orthorhombic ScHf3Si4 (space group Ibam) was studied in ML-DFT (r2SCAN), where its electrical resistivity at 300 K equals 40.1 uOhm cm.
trigonal SrCRh2O6 (space group P3m1) was studied in ML-DFT (r2SCAN), where its predicted bandgap equals 1.24 eV.